Machine-learning estimates, not calculations

C (Fd-3m), Ge_C-Mn_i complex | surrogate HSE06 | E_B (neutral) 0.57 eV
hexagonal La2O3, interstitial Ni atom immediately neighbouring C substituting for O | ML-estimated HSE06 | binding energy (positive if they attract) (C_O(+2) + Ni_i(0) → C_O–Ni_i(+2)) 1.18 eV